# Surrogate-model predictions for possibly hypothetical materials

Task: estimate the ML-r2SCAN+rVV10 result for Ag2WS4 (I-42m) (remark: without LO-TO splitting).
Answer: highest zone-center phonon 440 cm-1

Task: estimate the ML-r2SCAN result for MgGeTeO6 (P321, no. 150) (remark: without LO-TO splitting).
Answer: highest zone-center phonon 781 cm-1

Q: What does ML-r2SCAN give for SrMg5Sb4 (P-3m1, no. 164) (remark: without LO-TO splitting)?
A: The highest zone-center phonon is 254 cm-1.

Q: What does ML-r2SCAN give for apatite-type Ba5(PO4)3F (remark: without LO-TO splitting)?
A: The highest zone-center phonon is 1071 cm-1.

Task: estimate the ML-r2SCAN result for PbCdF6 (R-3) (remark: without LO-TO splitting).
Answer: highest zone-center phonon 544 cm-1

Task: estimate the ML-r2SCAN+rVV10 result for BaCl2·6H2O (P321, no. 150) (remark: without LO-TO splitting).
Answer: highest zone-center phonon 3719 cm-1

Task: estimate the ML-r2SCAN+U result for BaMgFeF7 (P2/c, no. 13) (remark: without LO-TO splitting).
Answer: highest zone-center phonon 591 cm-1

Task: estimate the ML-r2SCAN result for Cu2InAlSe3S (P1, no. 1) (remark: without LO-TO splitting).
Answer: highest zone-center phonon 402 cm-1

Q: What does ML-r2SCAN give for Bi2GeTe5 (Pbam) (remark: without LO-TO splitting)?
A: The highest zone-center phonon is 177 cm-1.

Q: What does ML-r2SCAN give for LaSn3Ge3Pd (I4/mmm, no. 139) (remark: without LO-TO splitting)?
A: The highest zone-center phonon is 213 cm-1.

Task: estimate the ML-r2SCAN result for Ta2In6IrSe7 (P-62m, no. 189) (remark: without LO-TO splitting).
Answer: highest zone-center phonon 251 cm-1

Q: What does ML-r2SCAN+rVV10 give for Li3SbS4 (I-42m, no. 121) (remark: without LO-TO splitting)?
A: The highest zone-center phonon is 405 cm-1.

Task: estimate the ML-r2SCAN+rVV10 result for Ba2AsMnS5 (Cmc21, no. 36) (remark: without LO-TO splitting).
Answer: highest zone-center phonon 385 cm-1

Q: What does ML-r2SCAN+U give for Ba2(SO4)2·H2O (P31, no. 144) (remark: without LO-TO splitting)?
A: The highest zone-center phonon is 3603 cm-1.

Task: estimate the ML-r2SCAN+U result for Li2Mn4CrSbO10 (I4) (remark: without LO-TO splitting).
Answer: highest zone-center phonon 675 cm-1

Task: estimate the ML-r2SCAN+rVV10 result for Cs2HgI2Br2 (P21/m, no. 11) (remark: without LO-TO splitting).
Answer: highest zone-center phonon 177 cm-1

Q: What does ML-r2SCAN+U give for LiCa(SO4)F (P-1, no. 2) (remark: without LO-TO splitting)?
A: The highest zone-center phonon is 1169 cm-1.

Q: What does ML-r2SCAN give for NaPr2(SO4)2Br3 (P21/m) (remark: without LO-TO splitting)?
A: The highest zone-center phonon is 1255 cm-1.

Task: estimate the ML-r2SCAN result for La3Au3Sb4 (I-43d, no. 220) (remark: without LO-TO splitting).
Answer: highest zone-center phonon 152 cm-1

Task: estimate the ML-r2SCAN result for Cs3La2YO6 (C2/m, no. 12) (remark: without LO-TO splitting).
Answer: highest zone-center phonon 471 cm-1

Task: estimate the ML-r2SCAN result for Pd3B2 (C2/m, no. 12) (remark: without LO-TO splitting).
Answer: highest zone-center phonon 681 cm-1

Q: What does ML-r2SCAN+U give for SrCaFe(PO4)2 (P-1, no. 2) (remark: without LO-TO splitting)?
A: The highest zone-center phonon is 1131 cm-1.

Q: What does ML-r2SCAN give for C20H15I2NO (I4/mcm, no. 140) (remark: without LO-TO splitting)?
A: The highest zone-center phonon is 3230 cm-1.

Q: What does ML-r2SCAN give for AgAlZrS4 (P1) (remark: without LO-TO splitting)?
A: The highest zone-center phonon is 442 cm-1.

Task: estimate the ML-r2SCAN result for Mg2ZnSn5O13 (R3c) (remark: without LO-TO splitting).
Answer: highest zone-center phonon 711 cm-1

Q: What does ML-PBEsol+U give for Cs2NbI6 (C2/m, no. 12) (remark: without LO-TO splitting)?
A: The highest zone-center phonon is 186 cm-1.

Task: estimate the ML-r2SCAN+rVV10 result for Rb2HfBr6 (Fm-3m, no. 225) (remark: without LO-TO splitting).
Answer: highest zone-center phonon 214 cm-1

Q: What does ML-r2SCAN give for H24C23N3O5 (P21, no. 4) (remark: without LO-TO splitting)?
A: The highest zone-center phonon is 3401 cm-1.

Task: estimate the ML-r2SCAN result for Ta5Nb4V (P-4b2, no. 117) (remark: without LO-TO splitting).
Answer: highest zone-center phonon 243 cm-1

Task: estimate the ML-r2SCAN result for La6Y2BiSb3Se6O12 (Amm2, no. 38) (remark: without LO-TO splitting).
Answer: highest zone-center phonon 578 cm-1

Task: estimate the ML-r2SCAN+rVV10 result for Ba2PaP3 (P1, no. 1) (remark: without LO-TO splitting).
Answer: highest zone-center phonon 308 cm-1

Task: estimate the ML-r2SCAN+rVV10 result for Gd2TeS2 (P2/c, no. 13) (remark: without LO-TO splitting).
Answer: highest zone-center phonon 305 cm-1